Rough figures, taken from calculations and perturbed at random.

Within approximate HSE06 (Ansatz, on a learned potential's structure, coarse mesh), the segregation energy per defect for W Σ3(111) GB (model 2, W vacancy at the tight site) comes to about -4.79 eV.
For a system consisting of a Σ17(223) grain boundary in Cu with S for its roomy atom, the approximate r2SCAN (VASP, on a learned potential's structure, cutoff ev: 450, mesh ang: 32) segregation energy per defect is about -0.21 eV.
Our approximate LDA (VASP, on a learned potential's structure, mesh ang: 32) estimate of the segregation energy per defect for a Σ27(115) Rh GB with S_Rh at the large-volume site is about -0.35 eV.
The predicted segregation energy per defect for a Σ17(410) grain boundary in Cu with O at interstitial sites 1 and 2, using approximate r2SCAN (Ansatz, relaxing), is -1.07 eV.
We report the approximate r2SCAN (Ansatz, on a learned potential's structure, mesh ang: 24) segregation energy per defect for a Σ5(210) grain boundary in Ir with Cl for its roomy atom as about -2.41 eV.
Approximate r2SCAN (Ansatz, relaxing) | a Σ17(410) grain boundary in Cu with S for its tight atom | segregation energy per defect | about -0.98 eV
Checked the approximate r2SCAN (Ansatz, on a learned potential's structure, coarse mesh) segregation energy per defect for a Σ3(111) grain boundary in W, second form, with its tight atom taken out and got -4.50 eV.
